Surrogate-model predictions for known or invented materials (not calculations):

ML-r2SCAN+rVV10 with HSE06 band edges predicts that an Au(111) contact to Ba₂TiO₄(010) (remark: this method failed a lab check) has an n-SBH of 3.98 eV.
ML-r2SCAN+rVV10 with HSE06 band edges predicts that P-6m2 NbN(10-10) on R-3m Bi4Te3(10-14) (remark: this method failed a lab check) has an n-SBH of 0.24 eV.
ML-r2SCAN+rVV10 with HSE06 band edges gives Pm-3m TbHg(111) on C2/m AlNbO4(001) (remark: this method failed a lab check; 4f levels left out) an n-SBH of 0.27 eV.
ML-r2SCAN+rVV10 with HSE06 band edges gives P63/mmc NiSb(0001) on P63/mmc K3Sb(0001) (remark: this method failed a lab check) an n-SBH of -0.07 eV.
ML-r2SCAN+rVV10 with HSE06 band edges gives a MgAg(100) contact to Sr₃P₂O₈(0001) (remark: this method failed a lab check) an n-SBH of 2.77 eV.
ML-r2SCAN+rVV10 with HSE06 band edges gives P42/mnm IrO2(100) on P3121 GeO2(10-11) (remark: this method failed a lab check) an n-SBH of 2.00 eV.
ML-r2SCAN+rVV10 with HSE06 band edges gives a Ni₃Si(110) contact to CaNb₂O₆(100), fit 2 (remark: this method failed a lab check) an n-SBH of 1.49 eV.
ML-r2SCAN+rVV10 with HSE06 band edges predicts that a WN(10-12) contact to Ge₂Sb₂Te₅(0001) (remark: this method failed a lab check) has an n-SBH of 0.00 eV.
ML-r2SCAN+rVV10 with HSE06 band edges gives P42/mnm MoO2(001) on R-3m Bi2Se3(0001) (remark: this method failed a lab check) an n-SBH of -0.95 eV.
ML-r2SCAN+rVV10 with HSE06 band edges gives a ZrIr₃(111) contact to CaMg₂Bi₂(0001) (remark: this method failed a lab check) an n-SBH of 0.42 eV.
ML-r2SCAN+rVV10 with HSE06 band edges gives Pnma Cr3C2(100) on P4mm PbTiO3(210) (remark: this method failed a lab check) an n-SBH of 0.52 eV.
ML-r2SCAN+rVV10 with HSE06 band edges predicts that a MgAg(111) contact to CaPdF₆(01-12) (remark: this method failed a lab check) has an n-SBH of 0.92 eV.
ML-r2SCAN+rVV10 with HSE06 band edges gives a Ta₃S₂(010) contact to HfGeO₄(103) (remark: this method failed a lab check) an n-SBH of 3.05 eV.
ML-r2SCAN+rVV10 with HSE06 band edges gives a LuRh₂(110) contact to CuGaSe₂(110) (remark: this method failed a lab check) an n-SBH of 0.49 eV.
ML-r2SCAN+rVV10 with HSE06 band edges predicts that Pm-3m ScPd3(111) on P42/mnm SnO2(110) (remark: this method failed a lab check) has an n-SBH of -0.30 eV.
ML-r2SCAN+rVV10 with HSE06 band edges gives a Ta(100) contact to Ge₂Sb₂Te₅(0001) (remark: this method failed a lab check) an n-SBH of 0.14 eV.
ML-r2SCAN+rVV10 with HSE06 band edges predicts that a V(111) contact to hexagonal GaN(0001)A, fit 3 (remark: this method failed a lab check) has an n-SBH of 1.00 eV.
ML-r2SCAN+rVV10 with HSE06 band edges predicts that an AlTi₄N₃(0001) contact to SiO₂(001) [P4₁2₁2] (remark: this method failed a lab check) has an n-SBH of 2.57 eV.
ML-r2SCAN+rVV10 with HSE06 band edges gives a ScNi₂(111) contact to KSmS₂(10-14), fit 2 (remark: this method failed a lab check; 4f levels left out) an n-SBH of 0.40 eV.
ML-r2SCAN+rVV10 with HSE06 band edges predicts that an Al(100) contact to Nb₂O₅(100) (remark: this method failed a lab check) has an n-SBH of 0.23 eV.
ML-r2SCAN+rVV10 with HSE06 band edges predicts that a SrRuO₃(100) contact to cubic La₂O₃(110) (remark: this method failed a lab check) has an n-SBH of 2.34 eV.
ML-r2SCAN+rVV10 with HSE06 band edges gives a LaS(100) contact to monoclinic HfO₂(10-1) (remark: this method failed a lab check) an n-SBH of 0.93 eV.
ML-r2SCAN+rVV10 with HSE06 band edges predicts that a hexagonal Co(0001) contact to CaWO₄(001) (remark: this method failed a lab check) has an n-SBH of 1.16 eV.
ML-r2SCAN+rVV10 with HSE06 band edges gives a LuIr₂(111) contact to InP(111)B (remark: this method failed a lab check) an n-SBH of 0.36 eV.
ML-r2SCAN+rVV10 with HSE06 band edges gives a Zr(10-10) contact to InSe(0001) [P-6m2] (remark: this method failed a lab check) an n-SBH of 0.77 eV.
ML-r2SCAN+rVV10 with HSE06 band edges gives P-31c Ti6O(10-10) on Fm-3m KCl(100), fit 2 (remark: this method failed a lab check) an n-SBH of 0.84 eV.
ML-r2SCAN+rVV10 with HSE06 band edges predicts that a BaAg₅(11-21) contact to RbBr(100) (remark: this method failed a lab check) has an n-SBH of 1.29 eV.
ML-r2SCAN+rVV10 with HSE06 band edges gives Pm-3m TbHg(100) on P213 RuSi(100), fit 2 (remark: this method failed a lab check; 4f levels left out) an n-SBH of 0.42 eV.
ML-r2SCAN+rVV10 with HSE06 band edges predicts that Fm-3m Ca(111) on P42/m La2Pd2O5(110) (remark: this method failed a lab check) has an n-SBH of 0.65 eV.
ML-r2SCAN+rVV10 with HSE06 band edges gives a MnPd(101) contact to InSb(110) (remark: this method failed a lab check) an n-SBH of -0.37 eV.
ML-r2SCAN+rVV10 with HSE06 band edges predicts that a TbMg(100) contact to SrSe(100) (remark: this method failed a lab check; 4f levels left out) has an n-SBH of 0.13 eV.
ML-r2SCAN+rVV10 with HSE06 band edges gives I41/amd Mo2N(101) on I41/a SrWO4(001) (remark: this method failed a lab check) an n-SBH of 1.16 eV.